Formula, Symmetry, Theory, Result
vanadium manganese hydride V2MnH, "I-4m2, No. 119", ML-r2SCAN meta-GGA, Drude plasma frequency calculated with r2SCAN 3.89 eV
CeFe4P12, Im-3, ML-r2SCAN meta-GGA, "isotropic average of the lattice thermal conductivity tensor at 300 K without isotopic disorder (phonon Boltzmann equation, r2SCAN meta-GGA) 22.9 W m-1 K-1"